Surrogate-model predictions

When Ta on the Zn sublattice in the first coordination shell of the Co interstitial in wurtzite ZnO [P63mc] is calculated with ML-HSE06, the charge-conserving binding energy for Ta_Zn(+2) + Co_i(+1) → Ta_Zn–Co_i(+3) is -1.07 eV. When a complex of a single Nb atom replacing Hf and a single Li interstitial at nearest-neighbour separation in monoclinic HfO2 is calculated with surrogate HSE06, the energy gain upon Nb_Hf(+1) + Li_i(+1) → Nb_Hf–Li_i(+2) is -0.09 eV. We ran ML-estimated HSE06 on a single H interstitial as a nearest neighbour of an interstitial Li atom in α-Al2O3 and found that its pair binding energy at total charge +2 is -0.13 eV. When substitutional Ge on the Zn site adjacent to the Si_Te substitutional defect in ZnTe [F-43m] is calculated with surrogate HSE06, the Fermi-level-dependent binding energy at the conduction band's bottom is 0.35 eV. We ran ML-predicted HSE06 on Au on the Si site next to a Sn atom occupying a Si site in silicon and found that its defect-pair binding energy for Au_Si(+1) + Sn_Si(0) → Au_Si–Sn_Si(+1) is 0.29 eV. When Ga on Hf's site next to La on Zr's site in HfZrO4 [Pc] (an ordered alloy) is calculated with ML-predicted HSE06, the binding energy (positive if they attract) (Ga_Hf(+1) + La_Zr(+1) → Ga_Hf–La_Zr(+2)) is 1.19 eV. When Al on Si's site next to Cl on O's site in sinoite (Si2N2O) is calculated with ML-estimated HSE06, the energy gain upon Al_Si(0) + Cl_O(+1) → Al_Si–Cl_O(+1) is 0.69 eV. We ran surrogate HSE06 on the P_Ge substitutional defect and the F_Ge substitutional defect side by side in zinc-blende SiGe [F-43m] (an ordered alloy) and found that its complex binding energy, F_Ge(-1) + P_Ge(+1) → F_Ge–P_Ge(0) is 0.92 eV. When a N_O substitution beside K substituting for Zr in monoclinic ZrO2 is calculated with surrogate HSE06, the energy gain upon K_Zr(-1) + N_O(+3) → K_Zr–N_O(+2) is 3.36 eV. When the 1NN complex of Y at a site normally held by Ga with substitutional Y on the Ga site in wurtzite GaN [P63mc] is calculated with estimated HSE06, the binding energy (positive if they attract) (between neutral defects) is -0.11 eV. When a nearest-neighbor pair of a hydrogen atom at an interstitial site and a Ge_Ti substitution in tetragonal SrTiO3 [I4/mcm] is calculated with surrogate HSE06, the binding energy (attraction positive) for Ge_Ti(0) + H_i(+1) → Ge_Ti–H_i(+1) is -0.03 eV. We ran surrogate HSE06 on As on Si's site next to Ge on Si's site in beta-Si3N4 [P63/m] and found that its fixed-charge binding energy (q = -3) is -0.51 eV.